Task: estimate the ML-r2SCAN+rVV10 with HSE06 band edges result for α-Al(100)/tetragonal Ba2HfS4(001) (remark: this method failed a lab check).
Answer: Ec − EF at the interface -0.61 eV

Q: What does ML-r2SCAN with HSE06 band edges give for a Hg_i center in orthorhombic Li2HgBr4 [Cmmm] (remark: further charges may be stable)?
A: The (1+/0) charge transition level above the VBM is 2.40 eV.

Task: estimate the ML-DFT (r2SCAN) result for orthorhombic CaLaO2I [Cmc21] (remark: without LO-TO splitting).
Answer: highest phonon wavenumber at q = 0 (without LO–TO splitting) 497 1/cm

Task: estimate the ML-r2SCAN with HSE06's shift result for amorphous Hf39Ta34Te27 oxide (remark: a learned potential made the glass; this method failed a lab check).
Answer: predicted Tauc optical gap 4.27 eV

Task: estimate the ML-hybrid DFT (HSE06) result for CaPt2AuSb [P4/nmm].
Answer: predicted electronic band gap 0.00 eV

Task: estimate the ML-DFT (r2SCAN) result for the (010) surface of Mg2SiO4 [Pnma] (from the bulk band edges).
Answer: valence band maximum below the vacuum level 7.01 eV

Q: What does ML-DFT (r2SCAN) give for amorphous Sb66Al21Sr13 oxynitride with 8% N (remark: a learned potential made the glass)?
A: The E_form is -2.06 eV/atom.

Q: What does ML-r2SCAN+rVV10 with HSE06 band edges give for the cubic NaBr(110)/spinel ZnCr2O4(100) heterojunction?
A: The valence band offset Ev(NaBr) − Ev(ZnCr2O4) is -0.75 eV.

Q: What does ML-DFT (r2SCAN) give for trigonal Sr4Ge3Te4PdO24 [P312]?
A: The electronic contribution to the dielectric constant is 3.57.

Task: estimate the ML-hybrid DFT (HSE06) result for the (001) orthorhombic RbCuPuS3 surface [Cmcm] (from the bulk band edges).
Answer: valence band maximum below the vacuum level 5.26 eV

Q: What does ML-r2SCAN+rVV10 give for a-Ta2O5-HfO2 (49.3 mol% Ta2O5, balance HfO2) (remark: a learned potential made the glass)?
A: The mass density ρm is 8.16 g/cm³.

Q: What does ML-r2SCAN+U give for tetragonal Tl2CuZnF6 [I4/mmm]?
A: The enthalpy of formation is -2.15 eV/atom.

Q: What does ML-hybrid DFT (HSE06) give for the (11-1) monoclinic Li3Ba2NbP4 surface [C2/c] (from the bulk band edges)?
A: The valence band maximum below the vacuum level is 3.66 eV.

Task: estimate the ML-r2SCAN+U+rVV10 result for the (20-3) monoclinic Ba4GaO2(O2)3 surface [Cc].
Answer: valence band maximum below the vacuum level 3.99 eV

Task: estimate the ML-DFT (r2SCAN) result for ReIr on a-Al2O3 (remark: a learned potential made the glass).
Answer: work of adhesion Wad for rigid separation 1.78 J/m²

Q: What does ML-hybrid DFT (HSE06) give for the (011) orthorhombic CuGa2Si2N5 surface [Pna21] (from the bulk band edges)?
A: The valence band maximum below the vacuum level is 5.92 eV.

Task: estimate the ML-DFT (r2SCAN) result for YTa3Te6 [P6322] (temperature: 300).
Answer: isotropic average of the lattice thermal conductivity tensor at 300 K without isotopic disorder (phonon Boltzmann equation, r2SCAN meta-GGA) 4.9 W/(m K)

Q: What does ML-r2SCAN on a learned potential's paths give for Sr vacancy hopping in tetragonal SrPd2Ba2 [P41] (path: the easiest)?
A: The barrier height for migration is 0.77 eV.

Q: What does ML-DFT (r2SCAN) give for tetragonal Sr5Ga6Cu5Pd5Au4 [P4/nmm]?
A: The predicted electronic band gap is 0.00 eV.

Q: What does ML-r2SCAN+rVV10 give for Cu3Au(111) deposited on X1 oxyorthosilicate-type La2SiO5(−101) (remark: this method failed a lab check)?
A: The ideal work of separation (W_sep) is 0.89 J/m².

Q: What does ML-r2SCAN+rVV10 with HSE06 band edges give for the orthorhombic Rb2Se3(010)/orthorhombic BaZnOS(010) heterojunction?
A: The valence band offset Ev(Rb2Se3) − Ev(BaZnOS) is 1.03 eV.

Q: What does ML-r2SCAN and HSE06 give for monoclinic Ga2TeSe2 [Cc]?
A: The static relative permittivity is 10.6.

Task: estimate the ML-r2SCAN+rVV10 result for 1L-α-In2Se3 (octahedral In down) supported on IrO2(110).
Answer: work of adhesion W_adh for rigid separation 0.96 J/m²

Q: What does ML-r2SCAN+rVV10 give for a-Zr0.74Ti0.26O2 (remark: a learned potential made the glass)?
A: The mass density ρm is 5.15 g/cm³.

Q: What does ML-hybrid DFT (HSE06) give for KCeAgI4F2 [Pm]?
A: The predicted electronic band gap is 1.11 eV.

Task: estimate the ML-r2SCAN+rVV10 result for tetragonal La4YOBr4 [I4/m].
Answer: predicted electronic band gap 0.00 eV

Task: estimate the ML-r2SCAN+rVV10 result for orthorhombic GdAlO3(110) covered by cubic LuS(100) (remark: this method failed a lab check).
Answer: separation work 1.51 J/m²

Task: estimate the ML-r2SCAN+rVV10 with HSE06 band edges result for N on Se's site in BiSe2 [C2/m] (remark: further charges may be stable).
Answer: (1+/0) charge transition level above the VBM 0.20 eV

Q: What does ML-HSE06 + spin-orbit coupling give for In0.125Al0.875As/GaAs0.625Sb0.375 on InP(001) (remark: this method failed a lab check)?
A: The valence band offset Ev(In0.125Al0.875As) − Ev(GaAs0.625Sb0.375) is -0.74 eV.

Task: estimate the ML model of a learned potential result for a-Ge6Mo22Se72.
Answer: ρ_mass 4.32 g/cm³

Q: What does ML-r2SCAN+rVV10 with HSE06 band edges give for tetragonal Hf5Te4(100)/hexagonal MgTe(11-20) (remark: this method failed a lab check)?
A: The Ec − EF at the interface is 1.11 eV.

Q: What does ML-DFT-PBEsol give for the (0001) surface of Ir9Ag17Sb [R3m]?
A: The surface energy is 0.94 J/m².